ML estimates for possibly hypothetical materials (not simulated directly).

At the ML-r2SCAN+rVV10 with HSE06 band edges level, a ZrTe2 contact to 1L-GaTe (remark: this method failed a lab check) shows an electron Schottky barrier of 1.38 eV.
According to ML-r²SCAN, Y4GaSe3 [I-43m] has a bulk modulus of 73 GPa.